Machine-learning estimates, not calculations

F-43m CdS(110) on Pnma SrSnO3(010)
functional: ML-predicted r2SCAN+rVV10
work of separation: 1.09 J/m²

Ta2GaC(0001) grown on Ni2B(101)
functional: ML-predicted r2SCAN+rVV10
work of separation: 5.27 J/m²

Al(100) grown on Bi2TeO6(110)
functional: ML-predicted r2SCAN+rVV10
remark: this method failed a lab check: work of separation
work of separation: 3.99 J/m²

hexagonal YSi2(10-10) grown on TiO2(112) (I41/amd)
functional: ML-predicted r2SCAN+rVV10
remark: this method failed a lab check: work of separation
work of separation: 0.76 J/m²